Predictions of a model fitted to DFT (not first-principles results)

ML-r2SCAN+rVV10 gives PaKOS₂ (space group P2₁/m) a density-of-states mass of conduction electrons of 21 m_0.
ML-r2SCAN+rVV10 shifted to the HSE06 gap gives BeSe (space group F-43m) an Abbe coefficient of 26.
ML-r2SCAN+U shifted to the HSE06 gap gives MnTiTa2O8 (space group Cmmm) an ideal solar cell efficiency for a 0.5 μm thick absorber with direct absorption only of 7 %.
ML-r2SCAN+U gives Mo₂PaLaO₈ (space group I4̄) a ΔE to next VB (same spin) of 0.06 eV.
ML-r2SCAN+SOC gives LaMg12Cd3RhS18 (space group Pm) a r2SCAN Eg w/ SOC of 0.9 eV.
ML-r2SCAN shifted to the HSE06 gap gives Nd2Ti3BrClO8 (space group P63/mmc) a birefringence Δn at 589 nm of 0.03.
ML-DFT (r2SCAN) predicts that Sr2Ag5Zn4 (space group Fmmm) has an imaginary part of the dielectric constant due to interband transitions at 2 eV of 10.
ML-DFT (r2SCAN) gives OsPtRh₂ (space group I4̄m2) a reflectance at the dip minimum of 72 %.
ML-r2SCAN+rVV10 predicts that Pb2ZnO3 (space group C2/c) has an E-modulus of 46 GPa.
ML-r2SCAN+rVV10 gives tin ditelluride (space group I4̄2d) a ΔE(VB1–VB2) of 0.21 eV.
ML-r2SCAN+rVV10 gives Pb₃Ru₆Ir₂Bi₁₂ThI₃₆ (space group P1) a predicted volume deformation potential of the band gap aV of 0.6 eV.
ML-r2SCAN shifted to the HSE06 gap gives Li2RuCrO6 (space group P21/c) an ideal solar cell efficiency for a 0.5 μm thick absorber with direct absorption only of 27 %.